A fitted model's guesses for materials that may not exist

Calculations on CaCuFeLaO6 [Pc] with ML-r²SCAN+U (remark: without LO-TO splitting) yield a highest phonon wavenumber at q = 0 (without LO–TO splitting) of 609 1/cm. With ML-RPBE, we obtain for the (111) face of magnesium titanium nitride (MgTi2N3) [Pnma] an O adsorption energy (RPBE) of 0.0 eV. Calculations on B20H24 [R-3] with ML-r²SCAN+rVV10 yield an enthalpy of formation of -0.1 eV per atom. With ML-r²SCAN, we obtain for the (001) face of strontium magnesium phosphide (SrMg2P2) [I4/mmm] (from the bulk band edges) an E_vac − E_VBM of 2.4 eV. Calculations on Rh(001) on an Al-terminated Ti3AlC2(0001) substrate with ML-r²SCAN+rVV10 (remark: this method failed a lab check) yield a reversible work per unit area to separate the interface into two free surfaces of 5.3 J/m^2. With ML-r²SCAN, we obtain for BaN4O4Si4Sr [P-1] an average electron effective mass of 0.6 m_0. With ML-r²SCAN, we obtain for Pr2HfO5 [Pnma] (at 300 K) a κ_lat without phonon-isotope scattering of 6 W/m·K. With an ML model of a learned potential, we obtain for Si-Y-Sr-O-N glass (cation ratio Si:Y:Sr = 74:14:12, N/(N+O) = 0.26) a mass density (ρ) of 3.2 g cm⁻³. Calculations on thulium scandium sulfide (Tm3ScS6) [Ia-3] with ML-r²SCAN yield an electronic dielectric constant of 5.7. Calculations on In0.125Ga0.875P/Hg0.125Zn0.875Se on GaAs(001) with ML-HSE06+SOC (remark: this method failed a lab check) yield a conduction band discontinuity ΔE_c (positive if higher in the second layer) of -0.3 eV. With ML-r²SCAN+rVV10 with HSE06 band edges, we obtain for Mg2GeO4(110) (Fd-3m)/ZnO(11-20) (P63mc) a valence band discontinuity ΔE_v (positive if higher in the film) of -1.0 eV. With ML-r²SCAN, we obtain for PdHg intermetallic [Pnma] an average linear thermal expansion coefficient at 300 K of 20 ppm/°C. With ML-r²SCAN, we obtain for silver zinc selenide (Ag7Zn4Se) [Pnnm] an enthalpy of formation of -0.1 eV per atom. With ML-r²SCAN with HSE06's shift, we obtain for amorphous Sn40W36As24 oxide (remark: a learned potential made the glass; this method failed a lab check) a predicted optical band gap E_g from the Tauc plot of 3.9 eV. With ML-r²SCAN, quasi-harmonic to first order, we obtain for calcium aluminum gallium antimonide (Ca3AlGa6Sb2) [P63/mmc] an α_V/3 at 300 K (r2SCAN) of 17 ppm/°C. Calculations on barium manganese titanium oxide (Ba4MnTiO8) [P21] with ML-r²SCAN+U yield an average electron effective mass of 11 m_0. With ML-r²SCAN, we obtain for Ca5Ge3Na3Se15Sr10 [I-4] a low-frequency dielectric constant of 15. Calculations on the SiGe(110)/ScGa2 interface with ML-r²SCAN yield an interface energy of 0.6 J/m^2. With ML-GGA-PBEsol, we obtain for S2Sb6Te [Pnma] a shear modulus G of 16 GPa. Calculations on SrZrO3/AgTaO3 (substrate: LSAT(001)) with an ML model of a dielectric-dependent hybrid+SOC (remark: this method failed a lab check) yield a conduction band discontinuity ΔE_c (positive if higher in the second layer) of -1.7 eV. With ML-r²SCAN, we obtain for CaLaPd5Sn2 intermetallic [Cmcm] an enthalpy of formation of -0.8 eV per atom. With ML-r²SCAN+rVV10, we obtain for Fr3KSr8Tl4Cl24 [P-1] a hole effective mass m_h* of 7 m_0. Calculations on β-In0.25Ga1.75O3/β-Al1.25In0.5Ga0.25O3 (substrate: β-Ga2O3(001)) with an ML model of a dielectric-dependent hybrid+SOC (remark: this method failed a lab check) yield a conduction band discontinuity ΔE_c (positive if higher in the second layer) of 0.6 eV. With ML-r²SCAN, we obtain for the gallium–niobium anti-site defect pair in Nb3Ga2Ir intermetallic [P4132] (charge: 0) a formation energy of a pair of neighbouring anti-site defects of 1.7 eV.